These calculated values have been blurred a little, so none is exact

| crystal | space group | case | method | remark | result |
|---|---|---|---|---|---|
| rutile titanium dioxide | - | Al_Ti-Hᵢ complex | approximate HSE06 | sensitive to the host's soft mode | E_bind for neutral pair from neutral constituents (isolated defects minus complex) 3.15 eV |
| hexagonal boron nitride | - | Si_B-Hᵢ complex | approximate HSE06 | - | E_bind for (Si_B–Hᵢ)⁰ formed from Si_B⁺¹ + Hᵢ⁻¹ (isolated defects minus complex) 2.85 eV |
| HZO | Pc | Si_Hf-Sr_Hf complex, atomically ordered alloy | approximate HSE06 | - | E_bind for (Si_Hf–Sr_Hf)⁻² formed from Si_Hf⁰ + Sr_Hf⁻² (isolated defects minus complex) 0.81 eV |
| monoclinic hafnium oxide | P2₁/c | La_Hf-Sr_Hf complex | approximate HSE06 | the host may rearrange around La_Hf–Sr_Hf(0); the host may rearrange around Sr_Hf(0) | E_bind for neutral pair from neutral constituents (isolated defects minus complex) 0.72 eV |
| cubic yttrium oxide | - | Hᵢ-Oᵢ complex | approximate HSE06 | - | E_bind for (Hᵢ–Oᵢ)⁺² formed from Hᵢ⁺¹ + Oᵢ⁺¹ (isolated defects minus complex) 0.15 eV |
| α-quartz silica | - | S_O-V_O complex | approximate HSE06 | - | E_bind for (S_O–V_O)⁻¹ formed from S_O⁰ + V_O⁻¹ (isolated defects minus complex) 0.52 eV |
| β-Ga2O3 | C2/m | In on Ga's site next to Li on Ga's site | approximate HSE06 | - | E_bind for (In_Ga–Li_Ga)⁻¹ formed from In_Ga⁰ + Li_Ga⁻¹ (isolated defects minus complex) 0.16 eV |
| wurtzite GaN | P63mc | In on Ga's site next to Li on Ga's site | approximate HSE06 | - | E_bind for neutral pair from neutral constituents (isolated defects minus complex) -0.13 eV |
| rhombohedral lanthanum aluminate | R-3c | Sr_La-Hᵢ complex | approximate HSE06 | - | E_bind for (Sr_La–Hᵢ)⁻² formed from Sr_La⁻¹ + Hᵢ⁻¹ (isolated defects minus complex) -0.11 eV |
| α-alumina | R-3c | Cl_O-F_O complex | approximate HSE06 | the host may rearrange around Cl_O(-1) | E_bind for (Cl_O–F_O)⁻² formed from Cl_O⁻¹ + F_O⁻¹ (isolated defects minus complex) 1.66 eV |
| cubic scandium oxide | Ia-3 | Al_Sc-Al_Sc complex | approximate HSE06 | - | E_bind for Fermi level at the host's own trapped hole's level (isolated defects minus complex) -0.28 eV |
| silicon | - | Ga_Si-V_Si complex | approximate HSE06 | - | E_bind for neutral pair from neutral constituents (isolated defects minus complex) 1.69 eV |
| wurtzite AlN | P63mc | Zn on Al's site next to a vacancy of Al | approximate HSE06 | Zn_Al–v_Al(-4) may not be converged; Zn_Al–v_Al can rearrange into a lower defect; v_Al can rearrange into a lower defect | E_bind for (Zn_Al–V_Al)⁻⁴ formed from Zn_Al⁻¹ + V_Al⁻³ (isolated defects minus complex) -1.34 eV |
| 2H-tungsten diselenide | P6₃/mmc | N_Se-Nb_W complex | approximate HSE06 | - | E_bind for neutral pair from neutral constituents (isolated defects minus complex) -0.04 eV |
| 4H-silicon carbide | - | pair made of Si on the C site and vanadium replacing Si | approximate HSE06 | - | E_bind for (Si_C–vanadium_Si)⁺² formed from Si_C⁺¹ + vanadium_Si⁺¹ (isolated defects minus complex) 1.57 eV |
| zinc-blende InP | F-43m | Sn on In's site next to Sn on In's site | approximate HSE06 | - | E_bind for (Sn_In–Sn_In)⁺² formed from Sn_In⁺¹ + Sn_In⁺¹ (isolated defects minus complex) -0.07 eV |
| sinoite (disilicon dinitride oxide) | - | V_N-V_Si complex | approximate HSE06 | v_N–v_Si can rearrange into a lower defect; v_N can rearrange into a lower defect; v_Si can rearrange into a lower defect | E_bind for (V_N–V_Si)⁰ formed from V_N⁺¹ + V_Si⁻¹ (isolated defects minus complex) 4.86 eV |
| diamond-cubic Ge | Fd-3m | As on Ge's site next to S on Ge's site | approximate HSE06 | - | E_bind for Fermi energy at the valence band edge (isolated defects minus complex) 0.27 eV |
| monoclinic zirconia | - | Ca_Zr-V_O complex | approximate HSE06 | - | E_bind for (Ca_Zr–V_O)⁻² formed from Ca_Zr⁻² + V_O⁰ (isolated defects minus complex) 0.43 eV |
| tetragonal strontium titanate | - | Mg_Ti-Sc_Ti complex | approximate HSE06 | sensitive to the host's soft mode; the perfect host can distort, which the reference lacks | E_bind for (Mg_Ti–Sc_Ti)⁻³ formed from Mg_Ti⁻² + Sc_Ti⁻¹ (isolated defects minus complex) -0.29 eV |
| beta-Si3N4 | P63/m | Ge on Si's site next to interstitial H | approximate HSE06 | some electrons of Ge_Si–H_i(-3) may be the host's own | E_bind for (Ge_Si–Hᵢ)⁻³ formed from Ge_Si⁻² + Hᵢ⁻¹ (isolated defects minus complex) -0.61 eV |
| carbon | Fd-3m | Be_C-Mg_C complex | approximate HSE06 | - | E_bind for Fermi energy at mid-gap (isolated defects minus complex) 4.53 eV |
| HfSiO4 | I41/amd | Si on Hf's site next to a vacancy of Hf | approximate HSE06 | the host may rearrange around Si_Hf–v_Hf(+2); the host may rearrange around v_Hf(+2) | E_bind for (Si_Hf–V_Hf)⁺² formed from Si_Hf⁰ + V_Hf⁺² (isolated defects minus complex) 1.68 eV |
| wurtzite BeO | P63mc | vacancy of Be next to a vacancy of Be | approximate HSE06 | v_Be–v_Be(+2) can rearrange into a lower defect; v_Be–v_Be can rearrange into a lower defect | E_bind for (V_Be–V_Be)⁺² formed from V_Be⁺¹ + V_Be⁺¹ (isolated defects minus complex) -0.81 eV |